Estimates, from a fitted model

ML-estimated in-plane lattice constant [Angstrom]:
Cs2NaLaF6 [#225] 9.38
CdGaCeTe [#160] 4.867
Pr2ScTaO7 [Fd-3m] 9.71
YV2Pt2C [#139] 4.276
Cu0.33Zn0.67Cr2S4 [#227] 10.53
SbBO4 [#141] 5.594
Li2AgO [F-43m] 5.071
Tb2Ca3O5Cl2 [#139] 4.111